Properties predicted by machine learning for possibly hypothetical materials (not calculations):

We ran ML-r²SCAN+U on K₃CaCe₂O₆ [C2/m, No. 12] and found that its elastic constant (C13) is 41 GPa.
We ran ML-r²SCAN on zirconium tungstate (ZrW₂O₈) [Pmn2₁, No. 31] and found that its hole Frohlich coupling is 6.0.